Au6 Pd1 Sc1 (C2/m, #12)
functional: ML-r2SCAN meta-GGA
mean ε2 over 800–2500 nm (interband only, no Drude term): 34.3